ML estimates for known or invented materials:

[ML-r2SCAN with HSE06 band edges] YPd3 deposited on AlN(10-10) (remark: this method failed a lab check): n-type barrier height = 2.8 eV
[ML-r2SCAN with HSE06 band edges] Ti2Ga deposited on diamond(001) (remark: this method failed a lab check): n-type barrier height = 3.7 eV
[ML-r2SCAN with HSE06 band edges] Sm deposited on ZnO(0001) (remark: this method failed a lab check; 4f levels left out): n-type barrier height = 0.0 eV
[ML-r2SCAN with HSE06 band edges] Ca5Si3 deposited on ZnO(000-1) (remark: this method failed a lab check): n-type barrier height = 0.1 eV
[ML-r2SCAN with HSE06 band edges] RhGa deposited on AlP(001) (remark: this method failed a lab check): n-type barrier height = 0.8 eV
[ML-r2SCAN with HSE06 band edges] MoB deposited on CdZnTe2(001) (remark: this method failed a lab check): n-type barrier height = 0.9 eV
[ML-r2SCAN with HSE06 band edges] Mg3La deposited on AlN(000-1) (remark: this method failed a lab check): n-type barrier height = 1.7 eV
[ML-r2SCAN with HSE06 band edges] IrSn deposited on N-terminated diamond(001) (remark: this method failed a lab check): n-type barrier height = 3.4 eV
[ML-r2SCAN with HSE06 band edges] PtAl2 deposited on AlSb(110) (remark: this method failed a lab check): n-type barrier height = 0.9 eV
[ML-r2SCAN with HSE06 band edges] Fe3Si deposited on In2AsP(001) (remark: this method failed a lab check): n-type barrier height = 0.0 eV
[ML-r2SCAN with HSE06 band edges] V3Sn deposited on Si(111), with segregated Zn (remark: this method failed a lab check): n-type barrier height = 0.4 eV
[ML-r2SCAN with HSE06 band edges] V3Pd deposited on β-Ga2O3(001) (remark: this method failed a lab check): n-type barrier height = 0.0 eV
[ML-r2SCAN with HSE06 band edges] ScIr deposited on Si(001), with segregated S (remark: this method failed a lab check): n-type barrier height = 0.2 eV
[ML-r2SCAN with HSE06 band edges] RuSb deposited on 4H-SiC(000-1) (remark: this method failed a lab check): n-type barrier height = 1.5 eV
[ML-r2SCAN with HSE06 band edges] Sc3In deposited on CdTe(110) (remark: this method failed a lab check): n-type barrier height = -0.1 eV
[ML-r2SCAN with HSE06 band edges] Fe deposited on AlN(000-1) (remark: this method failed a lab check): n-type barrier height = 2.7 eV